Machine-learning estimates for real and hypothetical materials:

ML-DFT-r2SCAN run on Be3Sn2HgAs12 in R32, rhombohedral (remark: without LO-TO splitting) finished: highest phonon wavenumber at q = 0 (without LO–TO splitting) = 488 cm^-1
ML-r²SCAN+U run on WV7O12 in P21, monoclinic (remark: without LO-TO splitting) finished: highest phonon wavenumber at q = 0 (without LO–TO splitting) = 678 cm^-1
ML-DFT-r2SCAN run on In3GeSe2S2 in C2, monoclinic (remark: without LO-TO splitting) finished: highest phonon wavenumber at q = 0 (without LO–TO splitting) = 305 cm^-1
ML-r²SCAN+rVV10 run on CdAlPSe in R3m, rhombohedral (remark: without LO-TO splitting) finished: highest phonon wavenumber at q = 0 (without LO–TO splitting) = 413 cm^-1
ML-DFT-r2SCAN run on TlLuBeF6 in P21/m, monoclinic (remark: without LO-TO splitting) finished: highest phonon wavenumber at q = 0 (without LO–TO splitting) = 821 cm^-1
ML-r²SCANh run on NaZn2GaSe4 in I-4 (remark: without LO-TO splitting) finished: highest phonon wavenumber at q = 0 (without LO–TO splitting) = 261 cm^-1
ML-DFT-r2SCAN run on Bi3NiGaS7 in Cmmm, orthorhombic (remark: without LO-TO splitting) finished: highest phonon wavenumber at q = 0 (without LO–TO splitting) = 358 cm^-1
ML-DFT-r2SCAN run on KAgCeF6 in P-3, trigonal (remark: without LO-TO splitting) finished: highest phonon wavenumber at q = 0 (without LO–TO splitting) = 448 cm^-1